| Formula | Space group | Method | CBM effective mass [m₀] |
|---|---|---|---|
| Mn3B7O13Br | F-43c | ML-r2SCAN+U | 2.57 |
| triclinic H13C11S2N3O7 | #2 | ML-r2SCAN+rVV10 | 8.4 |
| monoclinic C12H16N2O4S | #5 | ML-r2SCAN+rVV10 | 6.4 |
| monoclinic Sn2Ge2TeO3 | #6 | ML-r2SCAN, over all directions | 0.36 |
| monoclinic NaSr5GdMg5O12 | #11 | ML-r2SCAN | 0.56 |
| rhombohedral CaSiCO | #160 | ML-HSE06 with spin-orbit coupling where it matters, over all directions | 0.45 |
| trigonal CsTaWN4 | #164 | ML-HSE06 with spin-orbit coupling where it matters, over all directions | 0.70 |
| tetragonal Mg2CdO2(TeO4) | #82 | ML-r2SCAN | 0.38 |
| orthorhombic Ba4Sn2SeS11 | #36 | ML-r2SCAN+rVV10 | 0.57 |
| hexagonal In12Mo3WN20 | #194 | ML-r2SCAN | 0.57 |
| trigonal Cs3RbCd2H8 | #164 | ML-r2SCAN | 0.57 |
| monoclinic Ga4Sb3As | #5 | ML-r2SCAN+rVV10 | 0.056 |
| monoclinic Nd3Gd3Bi2I8O8 | #12 | ML-r2SCAN+rVV10 | 1.93 |
| triclinic C30H28N2NiSe4 | #2 | ML-r2SCAN+rVV10 | 7.1 |
| rhombohedral CrCu3Se4O12 | #160 | ML-r2SCAN+rVV10 | 6.2 |
| AcScPdO5 | C2/c | ML-r2SCAN | 1.19 |